In place of calculations or measurements, all entries below give a machine-learned model's estimate of what the named method would yield. Some random noise has been added.

Estimated segregation energy (best interface site versus semiconductor bulk, negative values favour pile-up) for the Ti_i defect at the interface between VN and Si (001) (remark: an idealized interface) (ML-r2SCAN): about -2.49 eV.
In the ML-r2SCAN description of the N interstitial at an interface site in the CoSi2/Ge (110) stack (remark: an idealized interface), the dopant segregation energy (best interface site relative to the semiconductor interior, negative if the interface is preferred) is -1.6 eV.
Entry for a defect pair of S replacing F and Ti in an interstitial position (S_F–Tiᵢ) in fluorite CaF₂: ML-HSE06 binding energy Eb (isolated defects minus complex) for neutral pair from neutral constituents = 6.3 eV.
Method: ML-r²SCAN+rVV10; property: work of separation (relaxed separated slabs minus the joined interface, per unit area, with the impurity on its preferred side); structure: In (101) in contact with NiSi (011) (MnP structure) across an interface containing 13.1 atoms of H per square nanometre (remark: this method has passed no lab check, and failed one on pairs that react); value: about 0.6 J/m^2.
Within the ML-r2SCAN approximation, the solute segregation energy (energy with the dopant at its preferred interface site less that with it in the semiconductor) for the In/Ge (111) heterointerface hosting one S atom in an interstitial position (remark: an idealized interface) takes the value -2.53 eV.
Method: ML-r2SCAN; property: best-site segregation energy; structure: In occupying one Si site at the junction of Hf and Si (001) (remark: an idealized interface); value: about -1.5 eV.
The short answer is that the ML-r2SCAN dopant segregation energy (positive if the dopant prefers the semiconductor interior to every interface site) for the C interstitial at the interface of Si (001) with an overlayer of Zr3In (remark: an idealized interface) is -3.0 eV.
At the ML-HSE06 level, the interstitial trapping energy for S at an interstitial site trapped by a complex of one vacancy and one S on adjoining lattice sites in Si (remark: all defects neutral) is 5.0 eV.
System: a layer of Sn (100) on a substrate of PtSi (111) (MnP structure) with 10.5 atoms of C per square nanometre sandwiched between them (remark: this method has passed no lab check, and failed one on pairs that react); functional: ML-r²SCAN+rVV10; interfacial work of separation: 1.3 J/m^2.
Checked the ML-HSE06 binding energy of the complex (neutral pair from neutral constituents, energy cost of separating the pair) for a Be–Ag defect pair (Be$_{\mathrm{Al}}$–Ag$_{\mathrm{i}}$) in 2H-aluminium nitride and got 5.9 eV.
Entry for a bismuth-on-indium substitution neighboring an arsenic vacancy in CuAu-type In0.5Ga0.5As (ordered alloy phase): ML-HSE06 binding energy (positive if they attract) (between neutral defects) = about 1.8 eV.
The interfacial work of separation for MoB (112) (α-MoB structure) coated with Fe (110), with 6.9 atoms/nm² of Mn at the boundary (remark: not checked against measurements), according to ML-r2SCAN, is about 5.6 J/m^2.
